* InAlP2(110) covered by ErSi: ML-r2SCAN specific interfacial energy -0.33 J/m2
* AlN(10-10) covered by Ti3Rh5: ML-r2SCAN specific interfacial energy 2.20 J/m2